Calculated results with some random noise added

- wurtzite GaN [P63mc], Cd on Ga's site next to Fe on Ga's site: approximate HSE06 binding energy (Cd_Ga^{-1} + Fe_Ga^{0} ⇌ (Cd_Ga-Fe_Ga)^{-1}, > 0 is attractive) 0.27 eV
- diamond cubic Si [Fd-3m], vacancy of Si next to interstitial Li: approximate HSE06 (remark: the atom fills the vacancy; the host may rearrange around v_Si(-2)) binding energy (V_Si^{-2} + Li_i^{+1} + e⁻ ⇌ (V_Si-Li_i)^{-2}, > 0 is attractive) 1.43 eV
- monoclinic HfO2 [P21/c], vacancy of Hf next to a vacancy of O: approximate HSE06 (remark: v_Hf(-4) may not be converged) binding energy (Fermi energy at mid-gap, > 0 is attractive) 3.35 eV